# Estimates from a network trained on simulations for real and hypothetical materials

ML-r2SCAN meta-GGA run on CaZnW2O8 (I-4), (001) surface finished: CH₃ adsorption energy using the regularized-restored SCAN (r²SCAN) functional = 1.36 eV
ML-RPBE run on orthorhombic AlAu₃Mg (Pmmm), (1 0 2) face finished: RPBE-calculated adsorption energy E_ads for OH = -0.86 eV
ML-RPBE run on CoSi2Ni12SnAu3 (P4/mmm), (115) surface finished: RPBE-calculated adsorption energy E_ads for CH₃ = 0.69 eV
ML-r2SCAN meta-GGA run on tetragonal YCr₂ (I4/mmm), (1 1 2) face finished: O adsorption energy (r2SCAN) = -3.20 eV